Predictions of a model fitted to DFT for possibly hypothetical materials (not simulated directly).

crystal	space group	method	efficiency of an ideal solar cell 0.5 μm thick by direct absorption [%]
Mn3(PO4)2	P21/c	ML-r²SCAN+U shifted to the HSE06 gap	0
monoclinic In2VCl2F2	C2/m	ML-r²SCAN+U shifted to the HSE06 gap	14
orthorhombic LaAlTe3	Ama2	ML-r²SCAN+rVV10 shifted to the HSE06 gap	19
monoclinic Ra7NaBe14P19	C2/c	ML-r²SCAN+rVV10 shifted to the HSE06 gap	17
triclinic RbLaTe3O8	P-1	ML-r²SCAN shifted to the HSE06 gap	0
monoclinic KAsHg2S6	P2/c	ML-r²SCAN+rVV10 shifted to the HSE06 gap	7
orthorhombic Sc2MgS4	Cmc21	ML-r²SCAN shifted to the HSE06 gap	7
cubic K3IrH6	Fm-3m	ML-r²SCAN shifted to the HSE06 gap	0
Rb2KCeBr6	P21/c	ML-r²SCAN+U+rVV10 shifted to the HSE06 gap	0
KF2	I4/mmm	ML-r²SCAN shifted to the HSE06 gap	0
Li2La3Hf3Nb9O34	R3	ML-r²SCAN shifted to the HSE06 gap	0
triclinic C7H16N6O3	P-1	ML-r²SCAN+rVV10 shifted to the HSE06 gap	0
trigonal Ta3TeBr4Cl3	P3m1	ML-r²SCAN+rVV10 shifted to the HSE06 gap	28
orthorhombic Sr2SmCu2AlO7	Ima2	ML-r²SCAN shifted to the HSE06 gap	2
hexagonal Cr3(ScO3)2Cl3	P63/m	ML-r²SCAN+U shifted to the HSE06 gap	0
Ce2TeF4	R-3m	ML-r²SCAN+U shifted to the HSE06 gap	2
triclinic KAl2SbO6	P1	ML-r²SCAN shifted to the HSE06 gap	0
trigonal Mg2CdSb2	P3m1	ML-r²SCAN shifted to the HSE06 gap	5
orthorhombic K5H3RuBr4Cl6	Cmc21	ML-r²SCAN+rVV10 shifted to the HSE06 gap	1
rhombohedral BiAu3O6	R3m	ML-r²SCAN shifted to the HSE06 gap+SOC	16
monoclinic Cu4MnFeO6	Cm	ML-r²SCAN+U shifted to the HSE06 gap	26
monoclinic Rb3GeSe3	C2/m	ML-r²SCAN+rVV10 shifted to the HSE06 gap	7
monoclinic SrCd(WO4)2	C2/m	ML-r²SCAN shifted to the HSE06 gap	0
triclinic Sr6Co3RhO12	P-1	ML-r²SCAN+U shifted to the HSE06 gap	28